β-Al1.5Ga0.5O3/β-Al0.5In0.25Ga1.25O3 on β-Al0.25Ga1.75O3(010) by an ML model of a dielectric-dependent hybrid + SOC (remark: this method failed a lab check) → electron barrier from the first layer into the second layer -1.28 eV
NaTa0.75Sb0.25O3/AgNbO3, pseudomorphic on KTa0.75Sb0.25O3(001) by an ML model of a dielectric-dependent hybrid + SOC (remark: this method failed a lab check) → electron barrier from the first layer into the second layer -0.99 eV
K0.5Ag0.5NbO3/SrSnO3, pseudomorphic on SrTiO3(001) by an ML model of a dielectric-dependent hybrid + SOC (remark: this method failed a lab check) → electron barrier from the first layer into the second layer 0.99 eV
β-Al1.25In0.5Ga0.25O3/β-(In0.125Ga0.875)2O3, pseudomorphic on β-Ga2O3(010) by an ML model of a dielectric-dependent hybrid + SOC (remark: this method failed a lab check) → electron barrier from the first layer into the second layer -0.63 eV